Predictions of a model fitted to DFT for known or invented materials (not calculations).

crystal  symmetry  case  method  remark  result
Pmc21 AlGaN2(100) [wurtzite (11-20)] on Fd-3m Ge(110)  -  -  ML-r²SCAN+rVV10  this method failed a lab check  work of separation per unit area 1.65 J/m²
Co2TaN3  Cmc21  -  ML-DFT (r2SCAN)  -  estimated electronic band gap 0.66 eV
monoclinic C2H6K3O8As(100) surface  P2  from the bulk band edges  ML-hybrid DFT (HSE06)  -  valence band maximum below the vacuum level 6.40 eV
AlxGa1−xSb (x = 0.875)/In0.5Ga0.5P0.5Sb0.5 heterojunction, coherently strained to (001)-oriented InAs  -  -  ML-HSE06 + spin-orbit coupling  this method failed a lab check  CBM of the second layer relative to the first layer -0.72 eV
MgS1−xTex (x = 0.6875)/InAs1−xPx (x = 0.6875) heterojunction, coherently strained to (110)-oriented InAs  -  -  ML-HSE06 + spin-orbit coupling  this method failed a lab check  CBM of the second layer relative to the first layer -1.38 eV
MgNiSn  F-43m  (331) surface  ML-DFT (r2SCAN)  -  surface energy σ 1.13 J/m²
monoclinic Sc2W4Ru3Si3  C2/c  -  ML-DFT (r2SCAN)  -  bare plasma frequency ω_pl 2.03 eV
Sr4SnC4  P-1  -  ML-r²SCAN, quasi-harmonic to first order  -  α_V/3 at 300 K (r2SCAN) 12.3 ppm/K
monoclinic Na3In3Ga6RuO17  C2/c  -  ML-DFT (r2SCAN)  -  m_e* 5.1 m0
Ag3SbMoWO10  P3m1  -  ML-DFT (r2SCAN)  without LO-TO splitting  highest phonon wavenumber at q = 0 (without LO–TO splitting) 957 1/cm
orthorhombic YSc2Fe3Si2Os4  Cmmm  -  ML-DFT (r2SCAN)  -  bulk modulus B_0 182 GPa
cubic ordered Ba0.25Sr0.75F2  Pm-3m  Fe(Sr)  ML-hybrid DFT (HSE06)  further charges may be stable  trap level E_t − E_v (+/0) 4.14 eV
rhombohedral BiCuO3(01-15) surface  R3c  -  an ML model of the study of adsorption in HSE06 (starting from r²SCAN's structures)  -  energy of adsorption of OH from the Heyd–Scuseria–Ernzerhof (HSE06) functional 1.01 eV
orthorhombic RuTeSe  Pbca  -  ML-r²SCANh  -  estimated electronic band gap 1.12 eV
amorphous Si0.78Al0.14Ca0.08O0.586N0.843  -  -  ML-r²SCAN with HSE06's shift  a learned potential made the glass; this method failed a lab check  estimated Tauc gap energy E_T 5.00 eV
orthorhombic SrMg2O3  Cmc21  -  ML-DFT (r2SCAN)  -  isotopically pure average lattice thermal conductivity at 300 K (r2SCAN, BTE) 8.1 W/m·K
Cd(0001)–Si3N4(0001) (β-silicon nitride type) interface  -  -  ML-r²SCAN+rVV10 with HSE06 band edges  -  electron Schottky barrier 3.62 eV
cubic Ba3SnO(110) grown on B1 ThSe(100)  -  -  ML-r²SCAN+rVV10  this method failed a lab check  work of separation per unit area 0.49 J/m²
amorphous In7Te25Se68  -  -  ML-r²SCAN+rVV10  a learned potential made the glass  formation energy relative to the pure elements -0.02 eV/atom
Na2Cd6Ga3P3S9  P-1  (210) surface  ML-r²SCAN+rVV10  -  valence band maximum below the vacuum level 5.18 eV
orthorhombic RbH2AsO4·H2O  Pna21  -  ML-DFT (r2SCAN)  -  optical dielectric constant 2.34
monoclinic K2S  Pc  -  ML-hybrid DFT (HSE06)  -  optical dielectric constant 3.02
tetragonal Sr5Sn2O9  P42/mnm  V(Sr), in the growth environment that most promotes this defect  ML-r²SCAN with HSE06 band edges  further charges may be stable  defect formation energy E^f for a mid-gap Fermi level 1.33 eV
monoclinic BaAl4Te7  Pc  -  ML-r²SCAN+rVV10  -  hole effective mass m_h* 1.23 m0
monolayer PtS2 on Co(10-10)  -  -  ML-r²SCAN+rVV10 with HSE06 band edges  this method failed a lab check  electron Schottky barrier 1.31 eV
monoclinic SrAg11Zn  C2/m  -  ML-DFT (r2SCAN)  -  bulk resistivity at room temperature 7.7 μΩ-cm
monoclinic Zn2Al2PN5  Pc  -  ML-hybrid DFT (HSE06)  -  optical dielectric constant 4.47
amorphous Nb2O5 on SiGe  -  -  ML-r²SCAN with hybrid band edges  a learned potential made the glass; this method failed a lab check  conduction-edge offset (barrier for electrons) 0.41 eV
hexagonal RaO(10-12) surface  P63/mmc  from the bulk band edges  ML-DFT (r2SCAN)  -  valence band maximum below the vacuum level 3.03 eV
Al0.5Ga0.5As0.25Sb0.75/AlAs0.5Sb0.5 on InP(001)  -  -  ML-HSE06 + spin-orbit coupling  this method failed a lab check  CBM of the second layer relative to the first layer -0.17 eV
ZrIr3 on ZnS(110)  -  -  ML-r²SCAN with HSE06 band edges  this method failed a lab check  electron Schottky barrier 1.24 eV
orthorhombic Nb2Pd3Se8  Pbam  Cr(Nb)  ML-r²SCAN with HSE06 band edges  further charges may be stable  trap level E_t − E_v (+/0) 0.31 eV